ML estimates for materials that may not exist (not simulated directly):

crystal	space group	case	theory	remark	result
Au2Ge	P-62m	(10-10) surface	ML-r²SCAN	-	surface formation energy 0.54 J m-2
cubic ScSe	No. 225	interchange of one Se atom and one Sc atom, charge: 0	ML-r²SCAN	-	site-exchange energy for two neighboring atoms 7.38 eV
LaPd3 on AlGaAs2(001)	-	-	ML-r2SCAN with HSE06 band edges	this method failed a lab check	ΦBn 0.88 eV
MnNb3	Immm	-	ML-r²SCAN	-	room-temperature resistivity 34.0 μΩ cm
B2CSe	I-42d	-	ML-evGW0	-	predicted energy gap 2.38 eV
Cu(001) deposited on PbWO4(001)	-	-	ML-r2SCAN+rVV10	this method failed a lab check	work of separation (WoS) 0.75 J m-2
monoclinic Ba14Li7Sn7GeMo9	No. 8	-	ML-r²SCAN	-	room-temperature resistivity 194 μΩ cm
monoclinic Ag2HgTeBr2	No. 11	-	ML-r²SCAN	-	bulk elastic modulus 20.1 GPa
VCrGe2	P4mm	(001) surface	ML-BEEF-vdW, on RPBE's structures	-	S adsorption energy (BEEF-vdW) -1.17 eV
tetragonal SrNa3AlSe4	No. 131	-	ML-r²SCAN	-	E_form -1.48 eV/atom
hexagonal Nb2ZnSi3	No. 194	-	ML-r²SCAN	-	predicted energy gap 0.00 eV
tetragonal MgIn4Al2As4Se4	No. 119	(116) slab	ML-r2SCAN+rVV10	-	ionization potential 5.54 eV
YInTe3	Cmc21	-	ML-r²SCAN	-	hole mass 0.52 mₑ
monoclinic Ca2MoRe2O12	No. 15	-	ML-r²SCAN	-	E_form -2.35 eV/atom
rhombohedral NaAg3Cu12O8	No. 166	(0001) slab	ML-r2SCAN+U	-	surface formation energy 0.56 J m-2
amorphous 66In2O3-34P2O5 (mol%)	-	-	ML-r2SCAN+rVV10	a learned potential made the glass	density ρ 5.36 g/cm^3